Crystal; Space group; Functional; Highest phonon frequency [cm-1]
Sc3Ta2NbO12; P-1; ML-r2SCAN; 887